Sn14Bi28Te2Rh8I7 in Fm-3m | ML-r²SCAN+rVV10 | DOS at EF: 0.21 per eV per atom